Predictions of a model fitted to DFT for real and hypothetical materials (not simulated directly)

- amorphous La31Al25Zr22Ta22 oxide: ML-r2SCAN with HSE06's shift (remark: a learned potential made the glass; this method failed a lab check) estimated Tauc band gap 5.17 eV
- a-Al₁₅.₁Si₁₄Zr₇.₇O₅₇.₅N₅.₇: ML-r2SCAN with HSE06's shift (remark: a learned potential made the glass; this method failed a lab check) estimated Tauc band gap 4.91 eV
- non-crystalline As₂₂Sb₃₄S₄₄ (at.%): ML-r2SCAN with HSE06's shift (remark: a learned potential made the glass; this method failed a lab check) estimated Tauc band gap 1.23 eV
- non-crystalline (B₂O₃)₀.₂₂(HfO₂)₀.₃₁₇(SiO₂)₀.₃₀₅(ZrO₂)₀.₁₅₉: ML-r2SCAN with HSE06's shift (remark: a learned potential made the glass; this method failed a lab check) estimated Tauc band gap 5.81 eV
- amorphous W67Si24La9 oxide: ML-r2SCAN with HSE06's shift (remark: a learned potential made the glass; this method failed a lab check) estimated Tauc band gap 4.22 eV
- non-crystalline Ge₁₇Si₁₁Te₇₂ (at.%): ML-r2SCAN with HSE06's shift (remark: a learned potential made the glass; this method failed a lab check) estimated Tauc band gap 0.69 eV
- non-crystalline Pb₄₁Ge₂₆Se₃₃ (at.%): ML-r2SCAN with HSE06's shift (remark: a learned potential made the glass; this method failed a lab check) estimated Tauc band gap 0.77 eV
- amorphous Si95Zr5 oxynitride with 53% N: ML-r2SCAN with HSE06's shift (remark: a learned potential made the glass; this method failed a lab check) estimated Tauc band gap 4.01 eV
- amorphous Nb45Ti29Zr14W12 oxide: ML-r2SCAN with HSE06's shift (remark: a learned potential made the glass; this method failed a lab check) estimated Tauc band gap 4.09 eV
- non-crystalline Ge₄₂Si₃Se₅₅ (at.%): ML-r2SCAN with HSE06's shift (remark: a learned potential made the glass; this method failed a lab check) estimated Tauc band gap 1.11 eV
- non-crystalline Si₀.₄₆P₀.₃₄Hf₀.₂O₀.₈₆₈N₀.₈₆₈: ML-r2SCAN with HSE06's shift (remark: a learned potential made the glass; this method failed a lab check) estimated Tauc band gap 4.21 eV
- non-crystalline As₃₉Se₁₇S₄₄ (at.%): ML-r2SCAN with HSE06's shift (remark: a learned potential made the glass; this method failed a lab check) estimated Tauc band gap 1.88 eV
- amorphous Si16Sn8Se76: ML-r2SCAN with HSE06's shift (remark: a learned potential made the glass; this method failed a lab check) estimated Tauc band gap 1.47 eV
- non-crystalline (La₂O₃)₀.₃₂₅(TiO₂)₀.₃₄₄(ZrO₂)₀.₂₅₂(SrO)₀.₀₇₉: ML-r2SCAN with HSE06's shift (remark: a learned potential made the glass; this method failed a lab check) estimated Tauc band gap 4.69 eV
- non-crystalline (HfO₂)₀.₉₁₉(Nb₂O₅)₀.₀₈₁: ML-r2SCAN with HSE06's shift (remark: a learned potential made the glass; this method failed a lab check) estimated Tauc band gap 4.43 eV
- non-crystalline (K₂O)₀.₂₅₈(TiO₂)₀.₄₆₅(HfO₂)₀.₁₆₄(MgO)₀.₁₁₃: ML-r2SCAN with HSE06's shift (remark: a learned potential made the glass; this method failed a lab check) estimated Tauc band gap 4.62 eV